Properties predicted by machine learning for possibly hypothetical materials (not simulated directly)

When ZrMg2Ga3O8 (C2/m) is calculated with ML-r2SCAN+U and HSE06, the static k value is 12.7.
When TlTmS2 (R-3m) is calculated with ML-r2SCAN and r2SCAN+rVV10, the static k value is 22.0.